ScMg2Sb3S8 in R-3m by ML-r2SCAN and HSE06 -> static dielectric constant ε_0 34.9
sodium aluminum lanthanum sulfide (Na2AlLaS4) in No. 82 by ML-HSEsol -> static dielectric constant ε_0 12.6
Rb2HfAg2TeO7 in No. 11 by ML-r2SCAN and r2SCAN+rVV10 -> static dielectric constant ε_0 11.0
Rb2BeCdAsP in Pc by ML-r²SCAN -> static dielectric constant ε_0 11.2
SrTbZrTaO4N2 in No. 7 by ML-HSE06 -> static dielectric constant ε_0 43.3
TiP2S8 in No. 84 by ML-r²SCAN -> static dielectric constant ε_0 8.3
BeSiSb2 in I-42d by ML-r2SCAN and r2SCAN+rVV10 -> static dielectric constant ε_0 12.4
BiGaF6 in R-3 by ML-r²SCAN -> static dielectric constant ε_0 9.9